A fitted model's guesses for real and hypothetical materials

ML-r²SCAN with HSE06 band edges predicts that V₂AlC on diamond(111) (remark: this method failed a lab check) has an n-type SBH of 4.35 eV.
ML-r²SCAN with HSE06 band edges predicts that Sc3In on SiGe(001) (remark: this method failed a lab check) has an n-type SBH of 0.29 eV.